Machine-learning estimates, not calculations

Calculations on Ta2C(0001)/PdTe2(0001) with estimated r²SCAN+rVV10 yield a work of separation of 2.69 J/m2.
Calculations on K(111)/Co2AlSi2(0001) with estimated r²SCAN+rVV10 yield a work of separation of 1.28 J/m2.
With estimated r²SCAN+rVV10, we obtain for HfRu(100)/AlInN2(010) [wurtzite (10-10)] (remark: this method failed a lab check: work of separation) a work of separation of 3.38 J/m2.
Calculations on Ga(001)/PbI2(0001) [4H polytype] with estimated r²SCAN+rVV10 (remark: this method failed a lab check: work of separation) yield a work of separation of 0.33 J/m2.
Calculations on Ti(0001)/VH2(110) with estimated r²SCAN+rVV10 yield a work of separation of 4.02 J/m2.
Calculations on BaHBr(001)/BeO2H2(001) with estimated r²SCAN+rVV10 yield a work of separation of 0.6 J/m2.
With estimated r²SCAN+rVV10, we obtain for Nb4AlC3(0001)/SrPd5(10-10) a work of separation of 4.56 J/m2.
Calculations on CuTe(001)/AgI(111)B with estimated r²SCAN+rVV10 (remark: this method failed a lab check: work of separation) yield a work of separation of 0.25 J/m2.
With estimated r²SCAN+rVV10, we obtain for Cu(110)/MgH2(110) (remark: this method failed a lab check: work of separation) a work of separation of 1.48 J/m2.
Calculations on ScAuSn(110)/Ca3AsN(100) with estimated r²SCAN+rVV10 yield a work of separation of 1.63 J/m2.
With estimated r²SCAN+rVV10, we obtain for SrSn(010)/HfRu(111) a work of separation of 2 J/m2.
Calculations on Fd-3m ZrMo2(100) on P63/mmc Re(10-11) with estimated r²SCAN+rVV10 yield a work of separation of 5.43 J/m2.
Calculations on Pd3S(110)/Cu(111) with estimated r²SCAN+rVV10 yield a work of separation of 2.53 J/m2.
Calculations on Pm-3m HoRh(110) on Fm-3m DyH2(110) with estimated r²SCAN+rVV10 yield a work of separation of 1.63 J/m2.
With estimated r²SCAN+rVV10, we obtain for Pm(0001)/PtSe2(0001) a work of separation of 2.51 J/m2.
Calculations on Pd(100)/NbP(001) with estimated r²SCAN+rVV10 yield a work of separation of 4.73 J/m2.
Calculations on Ca(110)/Dy2O2Te(103) with estimated r²SCAN+rVV10 (remark: this method failed a lab check: work of separation) yield a work of separation of 1.41 J/m2.
With estimated r²SCAN+rVV10, we obtain for CaSe(100)/OsAl2(001) a work of separation of 0.73 J/m2.
With estimated r²SCAN+rVV10, we obtain for NbGe2(10-10)/LaLuO3(100) (remark: this method failed a lab check: work of separation) a work of separation of 1.6 J/m2.
With estimated r²SCAN+rVV10, we obtain for TiAl(101)/LaGaO3(100) (remark: this method failed a lab check: work of separation) a work of separation of 2.4 J/m2.
Calculations on Pm-3m YPt3(100) on F-43m InP(110) with estimated r²SCAN+rVV10 (remark: this method failed a lab check: work of separation) yield a work of separation of 2.78 J/m2.
Calculations on CoSi(110)/LiBr(110) with estimated r²SCAN+rVV10 (remark: this method failed a lab check: work of separation) yield a work of separation of 0.3 J/m2.
Calculations on Sr(111) deposited on K-terminated KMgF3(001) with estimated r²SCAN+rVV10 (remark: this method failed a lab check: a work of adhesion's change between two substrates) yield a work of separation of 0.27 J/m2.
With estimated r²SCAN+rVV10, we obtain for Pt3Si(11-1)/AcH2(111) a work of separation of 2.84 J/m2.
Calculations on cubic TaN(100)/Zr5Si3(10-10) with estimated r²SCAN+rVV10 yield a work of separation of 3.35 J/m2.
Calculations on Cr3C2(100)/Bi4Se3(0001) with estimated r²SCAN+rVV10 yield a work of separation of 2.39 J/m2.
Calculations on GaS(0001)/TbPO4(100) with estimated r²SCAN+rVV10 yield a work of separation of 0.35 J/m2.
Calculations on Ta2Se(001)/TaNi2(112) with estimated r²SCAN+rVV10 yield a work of separation of 1.48 J/m2.
Calculations on Ni2Si(001)/Mg(0001) with estimated r²SCAN+rVV10 yield a work of separation of 2.83 J/m2.
Calculations on Sr(0001)/CuAl2(211) with estimated r²SCAN+rVV10 yield a work of separation of 1.84 J/m2.
Calculations on NbIr(100)/Pd3Sn(100) with estimated r²SCAN+rVV10 yield a work of separation of 4.64 J/m2.
With estimated r²SCAN+rVV10, we obtain for SrMg2As2(0001)/LaCuO2(11-20) a work of separation of 0.91 J/m2.